Estimates, from a fitted model

Table. ML-estimated atomic volume Ω [Å³].
Ba3Ga6Fe2, 24
YZr6Se8, 22
K4NbC2Br4O2, 26
La2O7Cl8, 22
Ti2Mn3O9, 10.7
HoP2Pt, 17.5
WNa2SO6, 13.9
VSbPH6C2O5, 10.6
Li2CaAs2O7, 12.4
Zn6Nd2Si3 (space group P-62m), 18.1
Ag2SiHgS4, 22
Pt2InMg, 16.3
TmCsO2, 18.0
Au5Al2, 16.3
V4Er4O11, 11.2
CeP5, 21
Lu2MnSn6, 23
Nb2NaReO6, 11.6
CoCu2Ba2F12, 13.3
EuH9Se2O12 (space group P2_1/c), 10.8
CoRhP2HPbO9 (space group P-1), 11.6
BaIn2H2, 21
La6Si4RuS16Br5, 25
Fe0.03Cr1.97O3, 9.6
CoAgF7, 13.3
EuKNCl3O3, 20
Ca2Sc2Si4CO16, 12.1
Nb0.5CoSb1.5O6, 11.3
Y0.95Ba0.05Si2, 18.7
CeCsS5H, 25
V5H4INO, 11.1
InSr3O4F, 15.6